Machine-learning estimates, not calculations

| Compound | Symmetry | System | Method | Result |
|---|---|---|---|---|
| monoclinic HfO2 | P21/c | interstitial O next to interstitial vanadium (V, which isn't a vacancy) | estimated DFT-HSE06 | association energy (positive = bound) for (O$_{\mathrm{i}}$–vanadium$_{\mathrm{i}}$)′′ from O$_{\mathrm{i}}$′′ + vanadium$_{\mathrm{i}}^{×}$ 0.37 eV |
| cubic Y2O3 | Ia-3 | Ge on Y's site next to Li on Y's site | surrogate DFT-HSE06 | association energy (positive = bound) for neutral pair from neutral constituents 3.99 eV |
| rhombohedral perovskite lanthanum aluminium oxide | - | defect pair of F incorporated on the O sublattice and Y incorporated on the La sublattice (FO–YLa) | ML-predicted DFT-HSE06 | association energy (positive = bound) for (F$_{\mathrm{O}}$–Y$_{\mathrm{La}}$)$^{••}$ from F$_{\mathrm{O}}^{•}$ + Y$_{\mathrm{La}}^{•}$ -0.06 eV |
| disilicon dinitride oxide | Cmc2$_{1}$, #36 | defect pair of Be incorporated on the Si sublattice and a Cr interstitial (Be$_{\mathrm{Si}}$–Cr$_{\mathrm{i}}$) | ML-predicted DFT-HSE06 | association energy (positive = bound) for (Be$_{\mathrm{Si}}$–Cr$_{\mathrm{i}}$)′ from Be$_{\mathrm{Si}}$′′ + Cr$_{\mathrm{i}}^{•}$ 2.59 eV |
| quartz-type germanium(IV) oxide | - | defect pair of Na incorporated on the Ge sublattice and Si incorporated on the Ge sublattice (NaGe–SiGe) | ML-estimated DFT-HSE06 | association energy (positive = bound) for (Na$_{\mathrm{Ge}}$–Si$_{\mathrm{Ge}}$)′ from Na$_{\mathrm{Ge}}$′ + Si$_{\mathrm{Ge}}^{×}$ 0.56 eV |
| β-carborundum | - | defect pair of a Fe interstitial and a H interstitial (Fe$_{\mathrm{i}}$–H$_{\mathrm{i}}$) | ML-DFT-HSE06 | association energy (positive = bound) for neutral pair from neutral constituents 2.05 eV |
| hafnium zirconate | Pc, #7 | defect pair of Fe incorporated on the Zr sublattice and a F interstitial (Fe$_{\mathrm{Zr}}$–F$_{\mathrm{i}}$), alloy in an ordered configuration | ML-estimated DFT-HSE06 | association energy (positive = bound) for (Fe$_{\mathrm{Zr}}$–F$_{\mathrm{i}}$)′′′′′ from Fe$_{\mathrm{Zr}}$′′′′ + F$_{\mathrm{i}}$′ 0.06 eV |
| α-gallium mononitride | - | defect pair of Ge incorporated on the Ga sublattice and Zr incorporated on the Ga sublattice (GeGa–ZrGa) | ML-DFT-HSE06 | association energy (positive = bound) for Fermi energy at the conduction band edge -0.38 eV |
| β-gallium sesquioxide | - | defect pair of P incorporated on the O sublattice and Si incorporated on the Ga sublattice (PO–SiGa) | surrogate DFT-HSE06 | association energy (positive = bound) for Fermi energy at the conduction band edge 0.35 eV |
| zinc-blende ZnSe | F-43m | C on Zn's site next to Ni on Zn's site | surrogate DFT-HSE06 | association energy (positive = bound) for neutral pair from neutral constituents 0.52 eV |
| InGaZnO4 | P2/m | Al on Ga's site next to interstitial Be, an ordered alloy | estimated DFT-HSE06 | association energy (positive = bound) for neutral pair from neutral constituents 0.06 eV |
| carbon | Fd-3m, #227 | defect pair of substitutional Al and a N interstitial (Al$_{\mathrm{C}}$–N$_{\mathrm{i}}$) | estimated DFT-HSE06 | association energy (positive = bound) for (Al$_{\mathrm{C}}$–N$_{\mathrm{i}}$)′′ from Al$_{\mathrm{C}}$′ + N$_{\mathrm{i}}$′ -0.14 eV |
| wurtzite AlN | P63mc | Mn on Al's site next to Nb on Al's site | estimated DFT-HSE06 | association energy (positive = bound) for (Mn$_{\mathrm{Al}}$–Nb$_{\mathrm{Al}}$)$^{•}$ from Mn$_{\mathrm{Al}}$′ + Nb$_{\mathrm{Al}}^{••}$ 1.34 eV |
| α-germanium | - | defect pair of substitutional Cl and substitutional Ga (ClGe–GaGe) | estimated DFT-HSE06 | association energy (positive = bound) for (Cl$_{\mathrm{Ge}}$–Ga$_{\mathrm{Ge}}$)$^{•}$ from Cl$_{\mathrm{Ge}}^{••}$ + Ga$_{\mathrm{Ge}}$′ 1.2 eV |
| cubic boron nitride | - | defect pair of Nb incorporated on the B sublattice and O incorporated on the N sublattice (NbB–ON) | ML-estimated DFT-HSE06 | association energy (positive = bound) for (Nb$_{\mathrm{B}}$–O$_{\mathrm{N}}$)′ from Nb$_{\mathrm{B}}^{×}$ + O$_{\mathrm{N}}$′ 3.6 eV |
| alpha-quartz SiO2 | P3221 | C on Si's site next to interstitial Fe | ML-estimated DFT-HSE06 | association energy (positive = bound) for (C$_{\mathrm{Si}}$–Fe$_{\mathrm{i}}$)$^{×}$ from C$_{\mathrm{Si}}^{×}$ + Fe$_{\mathrm{i}}^{×}$ 0.87 eV |
| monoclinic zirconium(IV) oxide | - | defect pair of Ba incorporated on the Zr sublattice and Y incorporated on the Zr sublattice (BaZr–YZr) | surrogate DFT-HSE06 | association energy (positive = bound) for Fermi level at the host's own trapped hole's level 0.28 eV |
| diamond cubic elemental silicon | Fd-3m, #227 | defect pair of substitutional H and substitutional Te (HSi–TeSi) | ML-estimated DFT-HSE06 | association energy (positive = bound) for Fermi energy at the conduction band edge 1.63 eV |
| MgO | Fm-3m | Y on Mg's site next to Zr on Mg's site | ML-DFT-HSE06 | association energy (positive = bound) for neutral pair from neutral constituents 0.74 eV |
| zinc-blende SiGe | F-43m, #216 | defect pair of Cu incorporated on the Ge sublattice and P incorporated on the Ge sublattice (CuGe–PGe), alloy in an ordered configuration | estimated DFT-HSE06 | association energy (positive = bound) for neutral pair from neutral constituents 1.44 eV |
| rutile tin(IV) oxide | - | defect pair of Y incorporated on the Sn sublattice and a Cl interstitial (Y$_{\mathrm{Sn}}$–Cl$_{\mathrm{i}}$) | surrogate DFT-HSE06 | association energy (positive = bound) for (Y$_{\mathrm{Sn}}$–Cl$_{\mathrm{i}}$)$^{••}$ from Y$_{\mathrm{Sn}}^{×}$ + Cl$_{\mathrm{i}}^{••}$ 1.04 eV |
| zincite (zinc monoxide) | - | defect pair of Li incorporated on the Zn sublattice and a N interstitial (Li$_{\mathrm{Zn}}$–N$_{\mathrm{i}}$) | ML-predicted DFT-HSE06 | association energy (positive = bound) for Fermi energy at the conduction band edge -0.19 eV |